Compound  Space group  System  Functional  Remark  Result
cubic GaSb  F-43m, no. 216  antimony-site selenium  ML-hybrid DFT (HSE06)  further charges may be stable  transition level above valence band (+1/0) 0.82 eV
rhombohedral Ag7BiF12  R-3, no. 148  -  ML-DFT (r2SCAN)  -  bulk modulus 50.7 GPa
Si(110) (Fd-3m)/BN(0001) (P6_3/mmc) interface  -  -  ML-r²SCAN+rVV10 with HSE06 band edges  -  valence offset (film less substrate) 1.50 eV
monoclinic Sr4Zr3TiGa2O15  P2_1, no. 4  -  ML-DFT (r2SCAN)  -  static dielectric constant 38.3
orthorhombic RhSbSe3  Pnma, no. 62  -  ML-DFT (r2SCAN)  -  mean electron effective mass 0.53 electron masses
orthorhombic Cu2SO4  Fddd, no. 70  -  ML-r²SCAN and r²SCAN+rVV10  -  electronic permittivity 3.77
KTaO3/Ba0.5Sr0.5Sn0.75Ge0.25O3 (substrate: SrZrO3(001))  -  -  an ML model of a dielectric-dependent hybrid with spin–orbit coupling  this method failed a lab check  hole barrier from the first layer into the second 0.25 eV
monolayer α-In2Se3 (octahedral In down) on Rh(110)  -  -  ML-r²SCAN+rVV10 with HSE06 band edges  this method failed a lab check  electron barrier -0.23 eV